# Surrogate-model predictions for known or invented materials (not first-principles results)

With ML-r²SCAN+rVV10 and HSE06, we obtain for AlP₂S₆ [P1, no. 1] a (e31,f²/ε)_max of 0.6 GPa.
Calculations on Ti₆SiAs₂Te₃ [C2/m, no. 12] with ML-DFT (r2SCAN) yield a Fermi-level DOS including spin-orbit effects of 0.55 per eV per atom.
Calculations on Ti3Mn8Al [P3m1] with ML-DFT (r2SCAN) yield a Fermi-level DOS including spin-orbit effects of 0.64 per eV per atom.
With ML-DFT (r2SCAN), we obtain for Na₂Cr₂O₇ (sodium dichromate) [P1̄, no. 2] a non-SOC r2SCAN band gap of 2.8 eV.
With ML-r²SCAN+SOC, we obtain for Cs₂Pu₂ZrS₆ [C2/m, no. 12] a r2SCAN band gap with spin-orbit coupling of 0.6 eV.
With ML-DFT (r2SCAN), we obtain for Hf₂TiInC [P4/mmm, no. 123] a bulk resistivity × electron mean free path of 21 ×10⁻¹⁶ Ω m².
Calculations on Os₃Si [P4/mmm, no. 123] with ML-DFT (r2SCAN) yield a density of states at the Fermi energy of 0.52 per eV per atom.
With ML-DFT (r2SCAN), we obtain for YRuPdBe2 [I-4m2] a ρ0λ along the best axis of 11 ×10⁻¹⁶ Ω m².
With ML-DFT (r2SCAN), we obtain for TeSnSb [P2₁/c, no. 14] an interband part of Im ε(ω) at a photon energy of 0.75 eV of 31.
Calculations on RbMnUSe3 [P-4m2] with ML-r²SCAN+rVV10 yield a calculated density of 5.8 g/cc.
With ML-DFT (r2SCAN), we obtain for Ag₄ZrS₄ [I4̄2m, no. 121] an effective hole mass along the crystallographic c axis of 2.8 m_0.
Calculations on Ba₂MgBP₃ [P1̄, no. 2] with ML-r²SCAN+rVV10 shifted to the HSE06 gap yield a RI at 589 nm of 3.3.
Calculations on KPr₂AgS₄ [Cmcm, no. 63] (at 300 K) with ML-r²SCAN+rVV10 yield a phonon frequency below which 90% of the heat is carried of 106 cm⁻¹.
With ML-DFT (r2SCAN), we obtain for Cu3VSe2S2 [Cmm2] a sum of infrared (IR) band intensities of 338 km/mol.
Calculations on TiNi₂Si [Pnma, no. 62] with ML-DFT (r2SCAN) yield an elastic constant C44 of 98 GPa.
With ML-DFT (r2SCAN), we obtain for HfVIr [I4/mcm, no. 140] a width of the hyperbolic region of 0.00 eV.